Estimated by a model fitted to DFT

## Au(100) [Fm3̄m]/LiTa₃O₈(110) [C2/c] interface
estimated r²SCAN+rVV10 results
remark: this method failed a lab check: work of separation
work of separation: 0.42 J/m²

## Cmcm ScGe(010) on R-3m As(0001)
estimated r²SCAN+rVV10 results
work of separation: 1.06 J/m²

## ScPtSb(110) [F4̄3m]/Sr₃BiN(110) [Pm3̄m] interface
estimated r²SCAN+rVV10 results
work of separation: 0.85 J/m²

## ErMg(110) [Pm3̄m]/Hf₃Si₂(100) [P4/mbm] interface
estimated r²SCAN+rVV10 results
work of separation: 2.82 J/m²

## VB₂(101̄2) [P6/mmm]/In(110) [I4/mmm] interface
estimated r²SCAN+rVV10 results
work of separation: 2.49 J/m²

## NbAs(001) [I4₁md]/Ca₂ZnN₂(110) [I4/mmm] interface
estimated r²SCAN+rVV10 results
remark: this method failed a lab check: work of separation
work of separation: 3 J/m²

## Mo₅Ge₃(110) [I4/mcm]/NbAs₂(201̄) [C2/m] interface
estimated r²SCAN+rVV10 results
work of separation: 2.82 J/m²

## Rh(110) [Fm3̄m]/LiB₃O₅(100) [Pna2₁] interface
estimated r²SCAN+rVV10 results
remark: this method failed a lab check: work of separation
work of separation: 0.89 J/m²

## Cmcm BaPdS2(010) on P63/mmc YCuO2(10-10)
estimated r²SCAN+rVV10 results
work of separation: 0.75 J/m²

## HfIr₃(100) [Pm3̄m]/Te(101̄0) [P3₁21] interface
estimated r²SCAN+rVV10 results
remark: this method failed a lab check: work of separation
work of separation: 3.36 J/m²

## Zr(0001) [P6₃/mmc]/CaMg₂Bi₂(0001) [P3̄m1] interface
estimated r²SCAN+rVV10 results
remark: this method failed a lab check: work of separation
work of separation: 1.69 J/m²

## Fm-3m Rh(111) on Fm-3m Pb(110)
estimated r²SCAN+rVV10 results
work of separation: 2.69 J/m²